At the ML-r²SCAN level, YGaOS2 (space group Pca21) shows a vibrational free energy (1000 K) of -299 meV/atom.

At the ML-r²SCAN level, rhombohedral CsSr(CO3)F (space group R3, no. 146) shows a vibrational free energy (1000 K) of -283 meV/atom.

At the ML-r²SCAN level, tetragonal NdCuAl3 (space group I4mm, no. 107) shows a vibrational free energy (1000 K) of -340 meV/atom.

According to ML-r2SCAN+U, Mn2FeWO6 (space group P1) has a vibrational free energy (1000 K) of -239 meV/atom.

According to ML-r²SCAN, monoclinic MgBi4O7 (space group C2/c, no. 15) has a vibrational free energy (1000 K) of -311 meV/atom.

At the ML-r²SCAN level, Ta5AlV8P4Ru2 (space group P21/m) shows a vibrational free energy (1000 K) of -304 meV/atom.

At the ML-r2SCAN+rVV10 level, hexagonal Ca5As4Cl2F4 (space group P6_3mc, no. 186) shows a vibrational free energy (1000 K) of -357 meV/atom.

According to ML-r²SCAN, tetragonal AgMg2GaS4 (space group I-42m, no. 121) has a vibrational free energy (1000 K) of -347 meV/atom.

At the ML-r²SCAN level, tetragonal BaCu2As2 (space group P4/mmm, no. 123) shows a vibrational free energy (1000 K) of -483 meV/atom.

At the ML-r²SCAN level, monoclinic Cd2Ge2As3P (space group C2, no. 5) shows a vibrational free energy (1000 K) of -409 meV/atom.

At the ML-r2SCAN+U level, tetragonal Al3In6MoS3O21 (space group I4/m, no. 87) shows a vibrational free energy (1000 K) of -185 meV/atom.

At the ML-r2SCAN+rVV10 level, orthorhombic Cs2AgSb (space group Cmcm, no. 63) shows a vibrational free energy (1000 K) of -631 meV/atom.

According to ML-r²SCAN, trigonal Na2EuSiO4 (space group P3_121, no. 152) has a vibrational free energy (1000 K) of -244 meV/atom.

At the ML-r²SCAN level, HgBiZrTe4 (space group Imma) shows a vibrational free energy (1000 K) of -563 meV/atom.

According to ML-r2SCAN+rVV10, orthorhombic Cs10Li2Ag3Sb5 (space group Pca2_1, no. 29) has a vibrational free energy (1000 K) of -605 meV/atom.

At the ML-r²SCAN level, orthorhombic Sc9InSnPdRu2 (space group Pmm2, no. 25) shows a vibrational free energy (1000 K) of -409 meV/atom.

According to ML-r²SCAN, monoclinic Zn4NF5 (space group C2/m, no. 12) has a vibrational free energy (1000 K) of -308 meV/atom.

According to ML-r2SCAN+rVV10, La3Ag3Bi4 (space group I-43d) has a vibrational free energy (1000 K) of -543 meV/atom.

According to ML-r²SCAN, pyrite-type ruthenium diselenide has a vibrational free energy (1000 K) of -323 meV/atom.

According to ML-r2SCAN+U, triclinic Li6InCoNiF14 (space group P-1, no. 2) has a vibrational free energy (1000 K) of -243 meV/atom.

At the ML-r²SCAN level, SrCa3Te4 (space group Pm-3m) shows a vibrational free energy (1000 K) of -486 meV/atom.

According to ML-r²SCAN, monoclinic EuCl2F (space group C2/c, no. 15) has a vibrational free energy (1000 K) of -399 meV/atom.

At the ML-r2SCAN+U level, orthorhombic K2Fe(TeO4)F3 (space group Pbcn, no. 60) shows a vibrational free energy (1000 K) of -281 meV/atom.

According to ML-r²SCAN, trigonal BaCaMg2Si2 (space group P-3m1, no. 164) has a vibrational free energy (1000 K) of -389 meV/atom.